calcium arsenide (Ca3As2) (P-3m1) by ML-HSE06 => estimated bandgap energy 1.7 eV
BeO(10−10) covered by Al(111) by ML-r2SCAN+rVV10 with HSE06 band edges => Schottky barrier Φ_n 4.5 eV
Ba(BrO3)2·H2O (Cc), (11-1) facet by ML-r2SCAN+rVV10 => E_vac − E_VBM 7.1 eV
potassium lutetium sulfide (KLuS2) (R-3m) by ML-HSE06 => high-frequency relative permittivity 4.4
intermetallic LaPtBi (F-43m), (331) facet by ML-r2SCAN => surface energy σ 1.0 J m⁻²
LaInO3(110) on Ba5Sb4(201), lattice match 2 by ML-r2SCAN+rVV10 with HSE06 band edges => valence band lineup (LaInO3 measured from Ba5Sb4) -3.0 eV
non-crystalline scandium phosphorus oxynitride (Sc0.7P0.3O1.543N0.171) by ML-r2SCAN+rVV10 (remark: a learned potential made the glass) => Young's modulus 109 GPa
TiRh3 on an InP(100) substrate by ML-r2SCAN => interfacial energy -0.2 J m⁻²
amorphous C70La25B5 oxynitride with 26% N by ML-r2SCAN+rVV10 (remark: a learned potential made the glass) => formation energy relative to the pure elements -2.2 eV/atom
1L-SnSe supported on Ag(111) by ML-r2SCAN+rVV10 with HSE06 band edges (remark: this method failed a lab check) => Schottky barrier Φ_n 0.7 eV
Ag3BiSb2S6 (P6_3) by ML-r2SCAN => K_0 37 GPa
In6Sb2As3P (C2), at 300 K by ML-r2SCAN => isotopically pure lattice thermal conductivity 11 W m-1 K-1